ML-r²SCAN gives orthorhombic Ir1 Rh3 Y4 in Pbam, No. 55 a B_0 of 119 GPa. an ML model of the study of adsorption in HSE06 (starting from r2SCAN's structures) predicts that tetragonal Bi1 Mn2 Pd9 (0 0 1) in P4/mmm, No. 123 has an E_ads of CH3 (HSE06) of 0.9 eV. ML-r²SCAN gives amorphous Fe55P31Mo14 (remark: a learned potential made the glass) a density ρ of 7.2 g/cm³. ML-r²SCAN gives Cu3MoO6 in R3c a lattice contribution to the thermal conductivity at room temperature (directional average, single isotope per element, r2SCAN + BTE) of 1.5 W/(m K). ML-r2SCAN with HSE06 band edges predicts that the NiSi2/AlGaN2(000-1) contact (remark: this method failed a lab check) has an electron injection barrier of 0.9 eV. ML-r²SCAN predicts that NbTa on amorphous HfO2 with 2 O/nm² between them (remark: a learned potential made the glass) has an unrelaxed work of separation of 3.3 J m-2. ML-HSE06 gives selenium-site chlorine in triclinic Ge2 Na5 Se5 in P-1, No. 2 (remark: further charges may be stable) a donor level (+1/0) above E_v of 1.4 eV. ML-r2SCAN+rVV10 with HSE06 band edges predicts that a BaMg2As2(10-11)/AlGaAs2(100) [zincblende (110)] heterostructure has a band offset VBM(BaMg2As2) − VBM(AlGaAs2) of 0.0 eV. ML-r²SCAN gives a neutral Mn vacancy in MnCo3Al3 in R-3m (Mn-rich) an energy of formation of 1.1 eV. ML-r2SCAN+rVV10 gives PtTe/1L-GaSe an unrelaxed work of separation W_sep of 0.3 J m-2. ML-r²SCAN gives hexagonal Al9 Co2 Nb8 in P-6m2, No. 187 an enthalpy of formation of -0.4 eV per atom. ML-r²SCAN predicts that a SrTi gate electrode on amorphous Al2O3, with 2 interfacial O atoms per nm² (remark: a learned potential made the glass) has an unrelaxed work of separation of 2.8 J m-2.